# Estimates from a network trained on simulations

We ran ML-r²SCAN on a-(Al2O3)0.471(TiO2)0.529 (remark: a learned potential made the glass) and found that its static dielectric constant is 14.5.
We ran ML-r²SCAN on a-Si0.58Mg0.33Y0.09O0.83N0.53 (remark: a learned potential made the glass) and found that its static dielectric constant is 9.4.